# Values estimated by a neural network for possibly hypothetical materials (not simulated directly)

When Ba2ZnZrS5 in Cmc2_1, orthorhombic is calculated with ML-r2SCAN+rVV10, the constant-volume specific heat capacity at 298 K is 0.353 J/g·K.
We ran ML-r2SCAN + spin-orbit coupling on Sr2HgTe2 in P4/nmm, tetragonal and found that its VB spin splitting is 0.00 meV.
When C13H10F3N3O2 in P-1 is calculated with ML-r2SCAN+rVV10 shifted to the HSE06 gap, the ideal solar cell efficiency for a 0.5 μm thick absorber with direct absorption only is 0.4 %.
When titanium zinc strontium oxide glass (Ti0.75Zn0.19Sr0.06O1.75) is calculated with ML-r2SCAN+rVV10 (remark: a learned potential made the glass), the avg. bond length is 2.008 Å.
We ran ML-r2SCAN on MgIr2Si in Fm-3m and found that its bulk-to-shear modulus ratio is 2.33.
We ran ML-r2SCAN on Cr2RhIr in Cmme, orthorhombic and found that its ε2^inter(5 eV) is 8.47.
We ran ML-r2SCAN+rVV10 on hexagonal C(0001) grown on MnPt(001) and found that its interfacial contact potential is -0.34 eV.
When GeSc2TeO8 in Cmmm, orthorhombic is calculated with ML-r2SCAN+U, the elastic tensor component C44 is 95.9 GPa.
We ran ML-r2SCAN+U on Tl2Co5O10 in Cmcm, orthorhombic and found that its net magnetic moment μ is 0.001 Bohr magnetons per atom.
When Ba4OSe3 in Pmm2, orthorhombic is calculated with ML-r2SCAN+rVV10, the spacing of the two lowest CBs is 0.47 eV.
When Ni2TiGe4 in R-3m, rhombohedral is calculated with ML-r2SCAN, the ε2^inter(0.75 eV) is 35.4.
We ran ML-r2SCAN on ScAl2Fe9 in R-3m, rhombohedral and found that its ωp,max is 3.95 eV.